Estimates, from a fitted model

# ML-estimated elastic stiffness constant C11 [GPa]; ML-estimated atomic volume [Å³]; ML-estimated linear thermal expansion coefficient [10⁻⁶/K]; ML-estimated Young's modulus [GPa]
Nb7Ge (Pm-3, #200) | 280, 17.7, 7.5, 208
Sc2VPO8 | 270, 11.3, 6.1, 161
Ca2ZnH2Cl4 | 58, 20, 24.2, 40.3
HoVTe4 | 76, 28, 13.6, 45.4
CsRbBr2 | 33, 41, 43.2, 18.6
CaIF | 66, 25, 25.1, 36.2
K0.7Li0.3TaO3 | 360, 12.6, 7.7, 259
K0.2Na0.8F | 90, 13.8, 32.7, 64
PtC (platinum monocarbide) | 280, 11.7, 9.4, 215
Sr3CuP2O9 | 130, 13.5, 10.0, 99
TiAg2TeO6 (R-3, #148) | 200, 12.7, 10.2, 96
Ni2CrB | 330, 9.6, 11.9, 273
EuBrF | 90, 22, 21.3, 59
Nb3S7 | 130, 19.8, 10.8, 75
Cd0.02Mg0.98O | 300, 9.4, 11.3, 297
Br15Cd3Cs5S | 23, 36, 33.5, 18.0